Estimated by a model fitted to DFT

crystal; symmetry; case; theory; result
C; Fd-3m; Mg on C's site next to interstitial O; estimated HSE06; pairing energy (neutral pair from neutral constituents, positive means attraction) 4 eV
α-Al2O3; R-3c; S on O's site next to interstitial O; surrogate HSE06; pairing energy ((S(O)–O(i))^+1 from S(O)^+1 + O(i)^0, positive means attraction) 1.6 eV
wurtzite zinc oxide; -; interstitial Co next to a substitutional Ca impurity at the Zn site; surrogate HSE06; pairing energy (Fermi level at the conduction band minimum, positive means attraction) 0.13 eV
4H-silicon carbide; -; substitutional vanadium impurity at the Si site next to a substitutional Lu impurity at the C site; surrogate HSE06; pairing energy (neutral pair from neutral constituents, positive means attraction) 1.67 eV
monoclinic hafnium oxide; -; interstitial Li next to a missing O atom; ML-HSE06; pairing energy ((V(O)–Li(i))^-1 from V(O)^-1 + Li(i)^0, positive means attraction) 1.51 eV
wurtzite beryllium oxide; P6_3mc; substitutional Re impurity at the Be site next to a substitutional F impurity at the O site; estimated HSE06; pairing energy (neutral pair from neutral constituents, positive means attraction) 2.94 eV
alpha-quartz SiO2; P3221; Mg on Si's site next to interstitial C; ML-predicted HSE06; pairing energy ((Mg(Si)–C(i))^+1 from Mg(Si)^0 + C(i)^+1, positive means attraction) 4.82 eV
rhombohedral LaAlO3; R-3c; Nb on Al's site next to Nb on La's site; surrogate HSE06; pairing energy (Fermi level in the middle of the gap, positive means attraction) -0.16 eV
monoclinic ZrO2; P21/c; Na on Zr's site next to Sr on Zr's site; estimated HSE06; pairing energy (Fermi level in the middle of the gap, positive means attraction) -0.88 eV
alpha-gallium nitride; -; antisite N on the Ga sublattice next to a substitutional Cd impurity at the Ga site; estimated HSE06; pairing energy ((Cd(Ga)–N(Ga))^0 from Cd(Ga)^-1 + N(Ga)^+1, positive means attraction) 1.01 eV
HZO; Pc; substitutional B impurity at the Hf site next to a substitutional Al impurity at the Zr site, an ordered alloy; ML-predicted HSE06; pairing energy (Fermi level at the host's own trapped hole's level, positive means attraction) 0.92 eV
alpha-quartz germanium dioxide; -; missing Ge atom next to a substitutional Cu impurity at the Ge site; ML-predicted HSE06; pairing energy (Fermi level in the middle of the gap, positive means attraction) 2.06 eV